Approximate values: calculated results with some random noise added.

Modelling the Mg-C pair (Mg(Hf)–C(O)) in ferroelectric orthorhombic hafnium(IV) oxide with approximate r²SCAN, one finds that the metastable (+4/+3) charge transition level above the VBM is 2.44 eV.
The approximate HSE06 + SOC value of the ΦBn shift for Sn for Si in the film (site 1, with 4 Ti and 3 Ge as neighbours) at a contact of amorphous Ti0.62(Si,Ge)0.38 on Si0.5Ge0.5, sample 3 is -0.1 eV.
The two-dimensional migration barrier ΔEm in the (1 0 0) plane (upper limit) obtained with approximate r²SCAN for Mn(i) diffusion in disilicon dinitride oxide (Cmc21, No. 36, orthorhombic, charge state 0, unpaired electrons: 3) (remark: In HSE06 the form with 5 unpaired electrons is 0.12 eV lower, and its own barrier is 0.47 eV) is about 2.9 eV.
In the approximate HSE06 description of the Nb-C pair (Nb(Zr)–C(O)) in monoclinic zirconium(IV) oxide (P21/c, No. 14) (remark: the host may rearrange around C_O–Nb_Zr(+5); C_O–Nb_Zr(+5) may not be converged), the (+5/+3) charge transition level below the CBM is about 2.94 eV.
Within approximate HSE06, the substitutional impurity energy in the second atomic plane of germanium, referenced to the principal interface site for aluminum replacing germanium or silicon at the interface between the Ge layer and the Si0.25Ge0.75(001) substrate (1.59×10¹⁴ per cm²) (remark: the alloy is an ordered stand-in) comes to -0.04 eV.
As for the F-Al pair (F(C)–Al(Si)) in 4H-carborundum (P63mc, No. 186), the (+2/0) charge transition level above the VBM with approximate HSE06 comes out at about 1.3 eV.
The barrier height for electrons going from PtSe2 to CdBr2 obtained with approximate r2SCAN+rVV10 with HSE06 band edges for a CdBr2/PtSe2 heterobilayer is 0.63 eV.
Our approximate r²SCAN estimate of the E_seg at the most stable site for Ni in Ru at 700 K is -0.8 eV.
The barrier height for electrons going from InGaAs2 to Na2HgO2 for the Na2HgO2(110) [I4/mmm]/InGaAs2(100) [P-4m2] [zincblende (110)] heterojunction, according to approximate r2SCAN+rVV10 with HSE06 band edges, is about -0.20 eV.
Within approximate r2SCAN with HSE06 band edges, the ΦBp for the interface between VNi3 and GaAs(110) (remark: this method failed its lab check) comes to about 0.93 eV.
In the approximate HSE06 description of Cl(i) diffusion in carbon (Fd-3m, No. 227, diamond-cubic, charge state -1) (remark: The program warned of excitonic_instability at the lowest form or on the highest hop, so an electronic state may not be the lowest; At the highest saddle the closed shell isn't the lowest electronic state; If the spin changes on the way, to 2 unpaired electrons, the barrier in r2SCAN could be as low as 2.56 eV; If the spin changes on the way, to 2 unpaired electrons, the barrier in HSE06 could be as low as 2.89 eV), the barrier to long-range migration in three dimensions is 3.17 eV.
The approximate r²SCAN prediction for the Gibbs energy of GB segregation of Al alloyed with Tl (T = 450 K) is -0.92 eV.
